These calculated values have been blurred a little, so none is exact

* monoclinic HfO2, complex of Si in place of one Hf atom and a N atom at an interstitial site: approximate HSE06 E(+2/+1) − E_VBM 2.49 eV
* wurtzite GaN (space group P63mc), Zn on the Ga sublattice directly beside the V_Ga defect: approximate HSE06 (remark: Zn_Ga–v_Ga(-4) may not be converged; Zn_Ga–v_Ga can rearrange into a lower defect) binding energy associated with Zn_Ga(-1) + v_Ga(-3) → Zn_Ga–v_Ga(-4) -1.5 eV